# Values estimated by a neural network for known or invented materials (not calculations)

Crystal, Space group, System, Method, Remark, Result
"Ba0.5Pb0.5Sn0.75Ti0.25O3–AgNb0.75Sb0.25O3 heterointerface, coherently strained to (001)-oriented BiScO3", -, -, an ML model of a dielectric-dependent hybrid with spin–orbit coupling, this method failed a lab check, electron barrier from the first layer into the second layer -1.25 eV
ScLaC2, I-4, -, ML-DFT (PBEsol), -, formation enthalpy -0.24 eV atom⁻¹
body-centered cubic Na(110) grown on 3C-Ag(100), -, -, ML-r2SCAN+rVV10, this method failed a lab check, W_sep 1.18 J m⁻²
anticotunnite Li2O, -, N incorporated on the O sublattice (N_{O}), ML-HSE06 hybrid DFT, further charges may be stable, (0/−1) thermodynamic transition level above the valence band edge 2.46 eV
inverse trirutile MoCr2O6, -, -, ML-HSE06 hybrid DFT, without LO-TO splitting, highest-frequency Γ mode without LO–TO splitting 840 cm⁻¹
"hexagonal Mg(0001) grown on hexagonal LiO(10-10), coincidence cell 3", -, -, ML-r2SCAN+rVV10, this method failed a lab check, W_sep 5.19 J m⁻²
AgPS2, R-3, -, ML-HSE06 hybrid DFT, -, electronic dielectric constant 6.39
CsSbO3(0001), R-3, -, ML-r2SCAN+rVV10, -, ionization potential 3.81 eV
Ti2Zr3Si3, P63/mcm, "neutral vacant Zr site (Va_{Zr}), Zr-rich", ML-r2SCAN meta-GGA, -, energy of formation 3.94 eV
ThSe3 bilayer, -, -, ML-r2SCAN+rVV10, this method failed a lab check, work of separation W_sep 0.277 J m⁻²
Y2Zr2GaAsS10, P212121, at 300 K, ML-r2SCAN+rVV10, -, phonon thermal conductivity of the isotopically pure crystal 1.17 W m-1 K-1
NiY2O4(100), Cmce, from the bulk band edges, ML-r2SCAN meta-GGA, -, ionization potential 5.28 eV